These calculated values have been blurred a little, so none is exact

[approximate HSE06] sphalerite ZnTe, N on Te's site next to interstitial H: complex binding energy with E_F at mid-gap = 2.4 eV
[approximate HSE06] InGaZnO4 in P2/m, one Li atom in place of a host Zn atom immediately neighbouring the W_In substitutional defect, an ordered alloy: binding energy (positive if they attract) (between neutral defects) = 2.88 eV
[approximate r2SCAN] ZrO2, Al substituting Zr and migrating via a Zr vacancy with charge -5, monoclinic (remark: The guest and the vacancy have formal charges of one sign, so they may repel, and be kept together only by the definition): migration barrier (along [0 0 1]) = 1.46 eV
[approximate r2SCAN] HfO2 in Pca21, interstitial Co atoms with charge 0, polar orthorhombic, unpaired electrons: 1: rate-limiting migration barrier (along [0 0 1]) = 1.68 eV